Output of a DFT surrogate for known or invented materials (not simulated directly).

When Ru(0001) on YAlO3(010) (orthorhombic perovskite structure) is calculated with ML-r2SCAN+rVV10 (remark: this method failed a lab check), the interfacial cleavage energy is 2.2 J/m^2.

We ran ML-HSE06+SOC on Al0.0625Ga0.9375As0.4375Sb0.5625/In0.625Ga0.375As on In0.75Al0.25As(110) (remark: this method failed a lab check) and found that its conduction band step from Al0.0625Ga0.9375As0.4375Sb0.5625 to In0.625Ga0.375As is -0.5 eV.

When Ba4Bi2O9 (P21212, no. 18) is calculated with ML-G0W0 with spin-orbit coupling, the predicted energy band gap is 2.8 eV.

When the interface of AlxGa1−xAs (x = 0.25) with In0.8125Ga0.1875As0.6875P0.3125, pseudomorphic on GaAs(001) is calculated with ML-HSE06+SOC (remark: this method failed a lab check), the conduction band step from Al0.25Ga0.75As to In0.8125Ga0.1875As0.6875P0.3125 is -0.6 eV.

We ran ML-r2SCAN with HSE06 band edges on interstitial Ni in Nb2Ni3S8 (Pbam) (in the growth that favours it most) (remark: further charges may be stable) and found that its defect formation enthalpy with the Fermi energy at midgap is 0.4 eV.

We ran ML-r2SCAN on V2Mn2C3 (R-3m, no. 166) and found that its predicted energy band gap is 0.0 eV.

We ran ML-r2SCAN on Mg3Cd5 (P63/mmc, no. 194) and found that its formation energy from the elements is -0.1 eV atom⁻¹.

When a-B2O3-SrO (molar ratio 42.9:57.1) is calculated with ML-r2SCAN+rVV10 (remark: a learned potential made the glass), the E-modulus is 52 GPa.